Learned estimates of DFT results for real and hypothetical materials.

tetragonal Ta3B2(100) contact on cubic GaAs(111)B | ML-r²SCAN+rVV10 with HSE06 band edges (remark: this method failed a lab check) | hole barrier 0.49 eV
Cs2CaSnI6 [P21/c], interstitial H | ML-r²SCAN+rVV10, against HSE06's band edges | defect's deepest level, from the nearer band edge 1.33 eV
K3MnCr3S8 [R-3m] | ML-r2SCAN meta-GGA | hole density of states mass 5.1 m_e
Rb6NpUCd2S10 [P21212] | ML-r²SCAN+rVV10 | electron density of states mass 10.7 m_e
P3Se [Cmcm] | ML-r2SCAN meta-GGA | width of hyperbolic range 0.677 eV
MnNb2S6 [C2/m] | ML-r²SCAN+rVV10 | isochoric specific heat at 298 K 0.454 J/(g K)
rhombohedral As3 Cu1 Pd4 Sr2 [R3m] | ML-r2SCAN meta-GGA | absorption of a small sphere in water (700 to 1350 nm) 9.5 μm²/μm³
tetragonal P2 Pd7 Tb1 [I4/mmm] | ML-r2SCAN meta-GGA | least unscreened plasma energy over polarisations 3.34 eV
monoclinic Ca3 O14 P4 Sr1 [P21/c] | ML-r2SCAN meta-GGA | isochoric specific heat at 298 K 0.658 J/(g K)
rhombohedral B4 Mn1 N6 Ni1 [R3m] | ML-r2SCAN meta-GGA | largest atomic moment 2.34 μB
hexagonal As1 Co8 Hf1 Pt6 [P6mm] | ML-r2SCAN meta-GGA | volume 13.7 Å³/atom
monoclinic F2 H5 I1 N6 Pb1 S1 [P21/c] | ML-r²SCAN+rVV10 shifted to the HSE06 gap | Abbe number 23.5